Machine-learning estimates, not calculations

4H-CSi, titanium incorporated on the silicon sublattice adjacent to vanadium incorporated on the silicon sublattice
functional: ML-predicted HSE
remark: shallow levels aren't counted
transition level above valence band (0/-1): 1.99 eV

o-HfO<sub>2</sub> [Pca2<sub>1</sub>], Lu<sub>Hf</sub>-V<sub>Hf</sub> associate
functional: ML-predicted HSE
remark: shallow levels aren't counted
transition level above valence band (0/-1): 1.08 eV

θ-Al<sub>2</sub>O<sub>3</sub>, Na<sub>Al</sub>-V<sub>O</sub> associate
functional: ML-estimated HSE
binding energy (positive if they attract) (Na_Al(0) + v_O(+2) → Na_Al–v_O(+2)): 1.48 eV

hexagonal GaN, Lu<sub>Ga</sub>-Si<sub>Ga</sub> associate
functional: estimated HSE
binding energy (positive if they attract) (Fermi level at mid-gap): 0.12 eV

α-quartz O<sub>2</sub>Si, Ca<sub>Si</sub>-K<sub>i</sub> associate
functional: ML-HSE
binding energy (positive if they attract) (between neutral defects): 7.11 eV

monoclinic O<sub>2</sub>Zr [P2<sub>1</sub>/c], La<sub>Zr</sub>-W<sub>Zr</sub> associate
functional: ML-predicted HSE
remark: shallow levels aren't counted
transition level above valence band (+2/+1): 0.44 eV